Learned estimates of DFT results (not simulated directly).

Formula, Symmetry, Method, Remark, Result
Si24TeSe47, "P42nm, no. 102", ML-r²SCAN, -, orientation-averaged linear expansion coefficient α(300 K) 13.0 ppm/°C
amorphous Si80Mg13Hf7 oxide, -, ML-r²SCAN, a learned potential made the glass, static relative permittivity 5.06